Estimated by a model fitted to DFT

Compound & Method & Remark & Result \\
\hline
film of CuAu$_3$(110) on Pt$_3$Ge(112) & ML-r2SCAN+rVV10 & - & work of interfacial separation 2.9 J m-2 \\
film of TmIn$_3$(111) on MnSb(10$\bar{1}$0) & ML-r2SCAN+rVV10 & - & work of interfacial separation 1.43 J m-2 \\
film of MgI$_2$(0001) on SrCeN$_2$(10$\bar{1}$4) & ML-r2SCAN+rVV10 & - & work of interfacial separation 0.42 J m-2 \\
film of Ni(100) on AlPO$_4$(0001) & ML-r2SCAN+rVV10 & this method failed a lab check: work of separation & work of interfacial separation 1.57 J m-2 \\
film of Fe$_3$Si(111) on NaLuS$_2$(0001) & ML-r2SCAN+rVV10 & this method failed a lab check: work of separation & work of interfacial separation 1.16 J m-2 \\
Be(0001) on quartz-structured SiO$_2$(0001) & ML-r2SCAN+rVV10 & this method failed a lab check: a work of adhesion's change between two substrates & work of separation (WoS) 0.15 J m-2 \\
film of orthorhombic BaTiO$_3$(100) on Zn$_2$SnO$_4$(001) [spinel (100)] & ML-r2SCAN+rVV10 & - & work of interfacial separation 1.52 J m-2 \\
film of BaAg$_5$(10$\bar{1}$0) on BiOF(001) & ML-r2SCAN+rVV10 & this method failed a lab check: work of separation & work of interfacial separation 0.75 J m-2 \\
I4/mmm TaNi2(110) on R-3 CaPdF6(01-12) & ML-r2SCAN+rVV10 & this method failed a lab check: work of separation & work of interfacial separation 3.65 J m-2 \\
film of Ir$_3$Si(101) on rhombohedral Ga$_2$O$_3$(10$\bar{1}$1) & ML-r2SCAN+rVV10 & this method failed a lab check: work of separation & work of interfacial separation 2.33 J m-2 \\
film of NbRu(111) on HfB$_2$(10$\bar{1}$1) & ML-r2SCAN+rVV10 & - & work of interfacial separation 4.64 J m-2 \\
film of CoSi(100) on CoSn(10$\bar{1}$0) & ML-r2SCAN+rVV10 & - & work of interfacial separation 2.75 J m-2 \\
film of Hf$_2$Ge(112) on TiB$_2$(0001) & ML-r2SCAN+rVV10 & - & work of interfacial separation 5.08 J m-2 \\
film of TaTe$_4$(110) on Pt$_5$Se$_4$(001) & ML-r2SCAN+rVV10 & - & work of interfacial separation 0.54 J m-2 \\
film of V$_8$N(100) on CaTi$_2$O$_4$(021) & ML-r2SCAN+rVV10 & - & work of interfacial separation 3.59 J m-2 \\
film of LaSe(100) on BaO$_2$(001) & ML-r2SCAN+rVV10 & this method failed a lab check: work of separation & work of interfacial separation 0.89 J m-2 \\
P4/mmm TiAl(110) on Pmmn Cu3Ge(100) & ML-r2SCAN+rVV10 & - & work of interfacial separation 2.83 J m-2 \\
film of Ta$_2$C(01$\bar{1}$1) on Li$_2$PdO$_2$(001) & ML-r2SCAN+rVV10 & this method failed a lab check: work of separation & work of interfacial separation 2.23 J m-2 \\
film of RuB$_2$(110) on Ag$_2$O(110) & ML-r2SCAN+rVV10 & this method failed a lab check: work of separation & work of interfacial separation 3.12 J m-2 \\
film of NiSi$_2$(110) on Pd(111) & ML-r2SCAN+rVV10 & - & work of interfacial separation 4.16 J m-2 \\
film of Rh(100) on In$_6$S$_7$(001) & ML-r2SCAN+rVV10 & this method failed a lab check: work of separation & work of interfacial separation 2.4 J m-2 \\
film of ZrPtGe(001) on Ca(100) & ML-r2SCAN+rVV10 & - & work of interfacial separation 2.81 J m-2 \\
film of Ca$_3$PN(100) on Sr$_4$P$_2$O(001) & ML-r2SCAN+rVV10 & - & work of interfacial separation 1.01 J m-2 \\
Cmcm ZrSi2(010) on I4/mmm HfH2(112) & ML-r2SCAN+rVV10 & - & work of interfacial separation 2.89 J m-2 \\
Pmmn Cu3Sn(100) on R-3c RhF3(01-12) & ML-r2SCAN+rVV10 & this method failed a lab check: work of separation & work of interfacial separation 1.84 J m-2 \\
V(110) on LaPO$_4$(010) & ML-r2SCAN+rVV10 & this method failed a lab check: a work of adhesion's change between two substrates & work of separation (WoS) 0.97 J m-2 \\
F-43m BeS(110) on I4/mcm BaTe2(112) & ML-r2SCAN+rVV10 & - & work of interfacial separation 0.51 J m-2 \\
R-3 SbI3(0001) on P42/nmc HfO2(101) & ML-r2SCAN+rVV10 & - & work of interfacial separation 0.34 J m-2 \\
film of ThP(100) on Co$_3$O$_4$(100) & ML-r2SCAN+rVV10 & this method failed a lab check: work of separation & work of interfacial separation 4.62 J m-2 \\
film of Ta$_2$N(0001) on CaMg$_2$Sb$_2$(0001) & ML-r2SCAN+rVV10 & this method failed a lab check: work of separation & work of interfacial separation 1.99 J m-2 \\
film of Ni$_2$B(101) on PtSe$_2$(0001) & ML-r2SCAN+rVV10 & - & work of interfacial separation 1.66 J m-2 \\
film of Nb$_3$Au(111) on hexagonal MoTe$_2$(0001) & ML-r2SCAN+rVV10 & this method failed a lab check: work of separation & work of interfacial separation 1.41 J m-2 \\